Estimated by a model fitted to DFT

* Pt$_{3}$Si (11$\bar{1}$) covered by TaB$_{2}$ (0001): surrogate r2SCAN+rVV10 work of separation 5.08 J/m²
* CaAl$_{4}$O$_{7}$ (110) covered by RbNdO$_{2}$ (10$\bar{1}$4): surrogate r2SCAN+rVV10 work of separation 1.68 J/m²
* Si$_{3}$Ge (210) [diamond structure (310)] covered by BaCO$_{3}$ (100): surrogate r2SCAN+rVV10 work of separation 0.84 J/m²
* NaCl (110) covered by AlF$_{3}$ (10$\bar{1}$4): surrogate r2SCAN+rVV10 work of separation 0.74 J/m²
* AlSb (110) covered by HoTl (111): surrogate r2SCAN+rVV10 (remark: this method failed a lab check: work of separation) work of separation 1.48 J/m²
* HfIr$_{3}$ (100) covered by Au (100): surrogate r2SCAN+rVV10 work of separation 4.15 J/m²
* BiOF (001) covered by In (001): surrogate r2SCAN+rVV10 (remark: this method failed a lab check: work of separation) work of separation 0.35 J/m²
* Ca$_{2}$Ge (100) covered by MgAu (110): surrogate r2SCAN+rVV10 (remark: this method failed a lab check: work of separation) work of separation 1.16 J/m²